Rough figures, taken from calculations and perturbed at random.

Modelling a complex of Zr-site La and Zr-site Hf (LaZr–HfZr) in monoclinic ZrO$_2$ with approximate hybrid DFT (HSE06), one finds that the binding energy (positive if they attract) (between neutral defects) is about -0.01 eV.
Based on approximate hybrid DFT (HSE06), the binding energy (positive if they attract) (between neutral defects) for a complex of Zr-site La and Hf-site Ga (LaZr–GaHf) in ordered Hf$_{0.5}$Zr$_{0.5}$O$_2$ (Pc, an ordered alloy) (remark: the host may rearrange around Ga_Hf–La_Zr(0)) is estimated at 0.8 eV.
The binding energy (positive if they attract) (between neutral defects) obtained with approximate hybrid DFT (HSE06) for a complex of an As vacancy and As-site S (VAs–SAs) in GaAs (remark: the host may rearrange around S_As–v_As(0); S_As–v_As can rearrange into a lower defect; v_As can rearrange into a lower defect) is about 0.8 eV.
[approximate hybrid DFT (HSE06)] The binding energy (positive if they attract) (between neutral defects) for a complex of an O interstitial and In at a substitutional site (O$_{\mathrm{i}}$–In$_{\mathrm{Si}}$) in Si is about 0.2 eV.
The approximate hybrid DFT (HSE06) result for the binding energy (positive if they attract) (between neutral defects) of a complex of Mg-site Sc and O-site F (ScMg–FO) in MgO is about 0.3 eV.
The value we adopt for the approximate hybrid DFT (HSE06) binding energy (positive if they attract) (between neutral defects) of a complex of interstitial O and Hf-site Ta (O$_{\mathrm{i}}$–Ta$_{\mathrm{Hf}}$) in ordered Hf$_{0.5}$Zr$_{0.5}$O$_2$ (Pc, an ordered alloy) (remark: the host may rearrange around Ta_Hf–O_i(0)) is about 1.93 eV.
The short answer is that the approximate hybrid DFT (HSE06) binding energy (positive if they attract) (between neutral defects) for a complex of a N interstitial and C-site P (N$_{\mathrm{i}}$–P$_{\mathrm{C}}$) in 4H-SiC (remark: N_i can rearrange into a lower defect) is about 1.75 eV.
The approximate hybrid DFT (HSE06) value of the binding energy (positive if they attract) (between neutral defects) for a complex of Sn at a substitutional site and O at a substitutional site (SnC–OC) in C (Fd$\bar{3}$m) is 3.14 eV.
The entry for Cl on Te's site next to N on Te's site in ZnTe (F-43m) records the approximate hybrid DFT (HSE06) binding energy (positive if they attract) (between neutral defects) as about 2.91 eV.
Next is a complex of Hf-site Y and O-site N (YHf–NO) in polar orthorhombic HfO$_2$ (Pca2$_1$), where approximate hybrid DFT (HSE06) puts the binding energy (positive if they attract) (between neutral defects) at 2.1 eV.
